Surrogate-model predictions

P6$_{3}$/mmc Tl(0001)/P6$_{3}$/mmc BN(0001) by surrogate r²SCAN+rVV10 (remark: this method failed a lab check: work of separation) => work per unit area to separate the interface into two free surfaces 0.4 J m-2
Pm-3m TiRe(100) on F-43m GaP(110) by surrogate r²SCAN+rVV10 (remark: this method failed a lab check: work of separation) => work per unit area to separate the interface into two free surfaces 3.4 J m-2